formula & functional & remark & Φ$_{Bn}$ [eV] \\
\hline
monolayer GeSe supported on Sn(101) & ML-r2SCAN+rVV10 with HSE06 band edges & this method failed a lab check & 0.93 \\